Estimated by a model fitted to DFT

Within estimated hybrid DFT (HSE06), Sb on La's site next to Sr on Al's site in rhombohedral LaAlO3 in R-3c is found to have a binding energy (positive if they attract) (Sb_La(-2) + Sr_Al(-1) → Sb_La–Sr_Al(-3)) of 0.17 eV.

A H<sub>i</sub>-Cu<sub>i</sub> pair in ZB gallium arsenide was studied in ML-estimated hybrid DFT (HSE06), where its binding energy (positive if they attract) (Cu_i(+1) + H_i(+1) → Cu_i–H_i(+2)) equals -0.12 eV.

Ruthenium hopping between interstitial positions in zinc-blende gallium phosphide in #216 (q = +1) was studied in ML-predicted DFT (r2SCAN), where its migration barrier equals 0.85 eV.

Within estimated hybrid DFT (HSE06), a F<sub>P</sub>-Al<sub>In</sub> pair in zinc-blende indium phosphide in #216 is found to have a binding energy (positive if they attract) (Al_In(0) + F_P(+2) → Al_In–F_P(+2)) of 0.27 eV.

A Ni<sub>i</sub>-Zr<sub>Al</sub> pair in θ-alumina was studied in ML-predicted hybrid DFT (HSE06) (remark: shallow levels aren't counted), where its transition level above valence band (0/-1) equals 5.67 eV.

Within ML-estimated hybrid DFT (HSE06), a Na<sub>i</sub>-Na<sub>i</sub> pair in 2H-aluminum nitride is found to have a binding energy (positive if they attract) (between neutral defects) of 1.43 eV.

Within surrogate hybrid DFT (HSE06), a V<sub>O</sub>-Re<sub>Si</sub> pair in low quartz (silica) is found to have a binding energy (positive if they attract) (Re_Si(0) + v_O(0) → Re_Si–v_O(0)) of 1.27 eV.

Within surrogate hybrid DFT (HSE06), a V<sub>O</sub>-Be<sub>Zr</sub> pair in monoclinic zirconia in #14 (remark: shallow levels aren't counted) is found to have a transition level above valence band (0/-1) of 4.55 eV.

Within ML-estimated hybrid DFT (HSE06), a V<sub>O</sub>-S<sub>O</sub> pair in IGZO in #10 (ordered alloy phase) (remark: shallow levels aren't counted) is found to have a transition level below conduction band (+4/+2) of 2.35 eV.

Within surrogate hybrid DFT (HSE06), a Be<sub>i</sub>-Sn<sub>Hf</sub> pair in hafnon (hafnium silicate) is found to have a binding energy (positive if they attract) (between neutral defects) of 2.26 eV.

Within ML-estimated hybrid DFT (HSE06), La on Zr's site next to a vacancy of Hf in HfZrO4 in Pc (an ordered alloy) is found to have a binding energy (positive if they attract) (La_Zr(+1) + v_Hf(0) → La_Zr–v_Hf(+1)) of 1.62 eV.

A Co<sub>i</sub>-Mg<sub>Hf</sub> pair in monoclinic hafnium oxide was studied in surrogate hybrid DFT (HSE06) (remark: shallow levels aren't counted), where its transition level above valence band (+2/+1) equals 0.13 eV.

S on Si's site next to interstitial H in 3C-SiC in F-43m was studied in ML-estimated hybrid DFT (HSE06), where its binding energy (positive if they attract) (Fermi level at the valence band's top) equals -0.73 eV.

Antimony hopping between interstitial positions in rutile germanium dioxide in #136 (q = -1) was studied in ML-DFT (r2SCAN), where its migration barrier equals 0.88 eV.

Ruthenium hopping between interstitial positions in rhombohedral lithium tantalate in #161 (q = +1) was studied in estimated hybrid DFT (HSE06), where its migration barrier equals 1.99 eV.

A V<sub>As</sub>-Zr<sub>B</sub> pair in cubic boron arsenide was studied in ML-estimated hybrid DFT (HSE06) (remark: shallow levels aren't counted), where its transition level below conduction band (0/-1) equals 0.16 eV.

Within ML-hybrid DFT (HSE06), a Ni<sub>i</sub>-Nb<sub>In</sub> pair in cubic indium oxide is found to have a binding energy (positive if they attract) (Nb_In(+2) + Ni_i(+2) → Nb_In–Ni_i(+4)) of -1.42 eV.

A pair made of a vanadium interstitial defect and a chromium interstitial defect in cubic diamond (carbon) was studied in estimated hybrid DFT (HSE06), where its binding energy (positive if they attract) (Cr_i(+1) + vanadium_i(+1) → Cr_i–vanadium_i(+2)) equals 1.12 eV.

A H<sub>i</sub>-Br<sub>Ge</sub> pair in zinc-blende SiGe in #216 (ordered alloy phase) was studied in ML-hybrid DFT (HSE06) (remark: shallow levels aren't counted), where its transition level below conduction band (+1/0) equals 0.34 eV.

A Si<sub>N</sub>-C<sub>N</sub> pair in wurtzite gallium nitride in #186 was studied in surrogate hybrid DFT (HSE06) (remark: shallow levels aren't counted), where its transition level above valence band (0/-1) equals 2 eV.

Interstitial Mn next to interstitial Ni in diamond-cubic Ge in Fd-3m was studied in ML-hybrid DFT (HSE06), where its binding energy (positive if they attract) (between neutral defects) equals 0.34 eV.

Within surrogate hybrid DFT (HSE06), a Zn<sub>Si</sub>-S<sub>N</sub> pair in beta-silicon nitride in #176 is found to have a binding energy (positive if they attract) (S_N(+1) + Zn_Si(-2) → S_N–Zn_Si(-1)) of 2.1 eV.

Gold hopping between interstitial positions in zinc-blende cadmium telluride in #216 (q = +1) was studied in ML-hybrid DFT (HSE06), where its migration barrier equals 0.49 eV.

Within surrogate hybrid DFT (HSE06), Ni on Ga's site next to S on As's site in CuAu-I ordered InGaAs2 in P-4m2 (an ordered alloy) is found to have a binding energy (positive if they attract) (Ni_Ga(-1) + S_As(+1) → Ni_Ga–S_As(0)) of 0.47 eV.